- B0.999Eu0.001N: ML-estimated zero-frequency dielectric constant ~ 5.7
- Sr3NiGe3O10: ML-estimated zero-frequency dielectric constant ~ 9.7